Machine-learning estimates, not calculations

## YB₄(100) grown on AlTi₄N₃(0001)
estimated r2SCAN+rVV10 results
work of separation: 3.1 J m⁻²

## NiSi(011) grown on SnO(001)
estimated r2SCAN+rVV10 results
remark: this method failed a lab check: work of separation
work of separation: 0.7 J m⁻²

## Al(111) on TiAl-ended Ti3AlN(001) (antiperovskite structure)
estimated r2SCAN+rVV10 results
remark: this method has passed no lab check, and failed one on pairs that react
work of separation: 2.4 J m⁻²

## TaNi₂(001) grown on AlAs(110)
estimated r2SCAN+rVV10 results
remark: this method failed a lab check: work of separation
work of separation: 2.8 J m⁻²